Estimated by a model fitted to DFT

1. wurtzite ZnO (P63mc), Be on Zn's site next to Ga on O's site: ML-HSE binding energy (positive if they attract) (Be_Zn(0) + Ga_O(+3) → Be_Zn–Ga_O(+3)) 1.26 eV